These calculated values have been blurred a little, so none is exact.

Approximate r2SCAN+rVV10 work of interfacial separation per unit area for Pt(111) on TaSi2(11−21) (C40 structure) (remark: this method failed its lab check): about 5.01 J m⁻².
Within the approximate HSE approximation, the migration energy barrier E_m parallel to the (0 0 1) plane for Be_{i} migration in wurtzite GaN (+2 charge state) takes the value about 0.9 eV.
Note that the approximate HSE06 with spin–orbit coupling valence band offset (first layer relative to the second layer) for Si0.59375Ge0.40625/Si (substrate: Si0.75Ge0.25(001)) is 0.15 eV.
The value we adopt for the approximate r²SCAN energy of vacancy formation of diffusion of Cu-site Ni via Cu vacancies in fcc Cu is 0.77 eV.
If approximate HSE is used for a defect pair of substitutional C on the O site and substitutional F on the O site in baddeleyite (ZrO2), the resulting metastable triple donor level (3+/2+) below E_c is 2.9 eV.
We report the approximate HSE donor level (+/0) below E_c for a defect pair of substitutional F on the O site and substitutional Sn on the Si site in alpha-quartz SiO2 as about 3.8 eV.
Turning to Cd0.75Mg0.25S/Hg0.25Zn0.75S (substrate: GaAs(001)), the approximate HSE06 with spin–orbit coupling conduction band offset (second layer relative to the first layer) amounts to 0.06 eV.
Method: approximate HSE; property: double donor level (2+/+) below E_c; structure: a defect pair of substitutional Hf on the Al site and a native N interstitial in wurtzite AlN; value: about 4.6 eV.
Property: conduction band offset (top layer relative to the bottom layer); system: WSTe on GeSe; approximate r2SCAN+rVV10 with HSE06 band edges value: -0.04 eV.
The activation energy for diffusion (E_a) for Au migration by the vacancy mechanism in Ag (Fm-3m, fcc, on Ag's site, paired with a vacancy of Ag), according to approximate r²SCAN, is about 2.33 eV.
In the case of crystalline Ru3Pd on amorphous ZrO2 with 4.5 O/nm² between them (remark: a learned potential made the glass; doubtful), the hole barrier height from approximate r2SCAN with HSE06 band edges is about 3.23 eV.
Approximate r²SCAN activation energy for diffusion (E_a) for Ge migration by the vacancy mechanism in Ni (Fm-3m, fcc, on Ni's site, paired with a vacancy of Ni): about 2.33 eV.
When La in Ta at 650 K is treated with approximate r²SCAN, the grain-boundary segregation free energy ΔG_seg is -1.28 eV.
Applied to a defect pair of substitutional B on the Si site and a C antisite on the Si site in 3C-SiC, approximate HSE gives the pairing energy for neutral defects (positive if bound) as 0.5 eV.
This section concerns tin substituted for germanium or silicon at the interface of Si0.5Ge0.5 grown on Si(111) (1.95×10¹⁴ per cm²) (remark: the alloy is an ordered stand-in), whose substitutional impurity energy in the bulk of the silicon, referenced to the principal interfacial site in approximate r²SCAN is 0.02 eV.
